monolayer InSe on NbN(100) by ML-r2SCAN+rVV10 with HSE06 band edges (remark: this method failed a lab check) -> electron injection barrier 0.27 eV
NiBiO2I [No. 107] by ML-DD-r2SCANH with spin-orbit coupling -> estimated band gap 2.11 eV